Machine-learning estimates (not calculations)

We ran ML-DFT (r2SCAN) on tetragonal NaMgIrH6 in P4/nmm and found that its atomisation energy per atom is 3.09 eV atom⁻¹.
We ran ML-DFT (r2SCAN) on LaMgSi6Ge4Mo4Ir in P4/mmm and found that its atomisation energy per atom is 5.02 eV atom⁻¹.
We ran ML-DFT (r2SCAN) on hexagonal La3WO6 in P6_3/mcm and found that its atomisation energy per atom is 6.79 eV atom⁻¹.
We ran ML-DFT (r2SCAN) on orthorhombic La14Ta5Al7S15 in Cmcm and found that its atomisation energy per atom is 5.65 eV atom⁻¹.
We ran ML-r2SCAN+rVV10 on BaNb2O6 in P-31m and found that its atomisation energy per atom is 6.77 eV atom⁻¹.
We ran ML-r2SCAN+rVV10 on hexagonal K5PS in P6_3/mmc and found that its atomisation energy per atom is 2.35 eV atom⁻¹.
We ran ML-DFT (r2SCAN) on monoclinic Rh2Si3Bi in P2_1/m and found that its atomisation energy per atom is 4.97 eV atom⁻¹.
When orthorhombic Ba2Ta3Zn3Ge28 in Fmmm is calculated with ML-DFT (r2SCAN), the atomisation energy per atom is 3.99 eV atom⁻¹.
We ran ML-DFT (r2SCAN) on orthorhombic ScZrCu in I2_12_12_1 and found that its atomisation energy per atom is 4.68 eV atom⁻¹.
We ran ML-DFT (r2SCAN) on cubic Ni15Au8B6 in Fm-3m and found that its atomisation energy per atom is 4.73 eV atom⁻¹.
We ran ML-r2SCAN+rVV10 on orthorhombic Cs4IrTeSn9 in Fmm2 and found that its atomisation energy per atom is 3.25 eV atom⁻¹.
When tetragonal Cd2AuAlTe4 in I-42m is calculated with ML-DFT (r2SCAN), the atomisation energy per atom is 2.71 eV atom⁻¹.
We ran ML-DFT (r2SCAN) on HfZnSb2 in Amm2 and found that its atomisation energy per atom is 3.51 eV atom⁻¹.
When orthorhombic CoInO3 in Cmcm is calculated with ML-DFT (r2SCAN), the atomisation energy per atom is 4.59 eV atom⁻¹.
We ran ML-DFT (r2SCAN) on orthorhombic YIrSi in Pnma and found that its atomisation energy per atom is 6.45 eV atom⁻¹.
We ran ML-DFT (r2SCAN) on orthorhombic Pd3Zn2Ni in Cmmm and found that its atomisation energy per atom is 3.71 eV atom⁻¹.